Learned estimates of DFT results for real and hypothetical materials.

With ML-r2SCAN, we obtain for Cu₃AsTe₄ (space group P4̄3m) a ΔHf of -0.03 eV per atom.

With ML-r2SCAN, we obtain for GaSeS (space group P2₁/c) a direction-averaged coefficient of linear thermal expansion (CLTE) at 300 K of 13.9 ppm/K.

With ML-r2SCAN, we obtain for Sc₁₂Mn₂Al₅Ga₅ (space group P4/mbm) a shear modulus of 51 GPa.

Calculations on bilayer TeO₂ with ML-r2SCAN+rVV10 (remark: this method failed a lab check) yield a separation work of 0.448 J/m2.

Calculations on Ge₅Te₂₁Se₇₄ glass (at.%) with ML-r2SCAN with HSE06's shift (remark: a learned potential made the glass; this method failed a lab check) yield an estimated Tauc band gap of 1.11 eV.

Calculations on BaPb₂MnCl₈ (space group P2/m) with ML-r2SCAN+U (remark: without LO-TO splitting) yield a top zone-centre optical mode of 243 cm^-1.

With ML-r2SCAN with HSE06 band edges, we obtain for Cl on O's site in LuBiO3 (space group Pnma) (remark: further charges may be stable) an acceptor ionization energy (0/1-) of 3.13 eV.

Calculations on ZnNi₄Te₈Pb₆O₁₈ (space group C2/m) with ML-HSE06 yield a high-frequency dielectric constant of 5.85.

With ML-r2SCAN+rVV10, we obtain for ZrO₂–Ta₂O₅–La₂O₃ glass (70.1 mol% ZrO₂, 16.2 mol% Ta₂O₅, 13.6 mol% La₂O₃) (remark: a learned potential made the glass) a density (d) of 6.42 g cm⁻³.

With ML-r2SCAN, quasi-harmonic to first order, we obtain for RbSi (space group P-43n) a r2SCAN-calculated average linear thermal expansivity at T = 300 K of 28.0 ppm/K.

With ML-r2SCAN+rVV10, we obtain for SnO₂–HfO₂–Sc₂O₃–SiO₂ glass (43.7 mol% SnO₂, 36.8 mol% HfO₂, 14.9 mol% Sc₂O₃, 4.6 mol% SiO₂) (remark: a learned potential made the glass) a formation energy of -2.93 eV per atom.

With an ML model of a dielectric-dependent hybrid + spin-orbit coupling, we obtain for PbGeO3/KTaO3 on KTa0.5Sb0.5O3(001) (remark: this method failed a lab check) a VBO (first layer − the second layer) of 0.94 eV.

Calculations on Ta₂O₅–TiO₂–PbO glass (44.9 mol% Ta₂O₅, 36.2 mol% TiO₂, 18.8 mol% PbO) with ML-r2SCAN (remark: a learned potential made the glass) yield a static dielectric constant of 22.0.

Calculations on BaMg₃Pd (space group Pm3̄m) with ML-r2SCAN yield an intraband plasma frequency of 3.68 eV.

With ML-r2SCAN+rVV10 with HSE06 band edges, we obtain for cubic ScPt (110) on tetragonal PtS (100) (remark: this method failed a lab check) a barrier height ΦBn of 0.68 eV.

Calculations on Ba₂Rh₃Zn₄Sn (space group P4̄m2) with ML-r2SCAN yield a bulk elastic modulus of 76 GPa.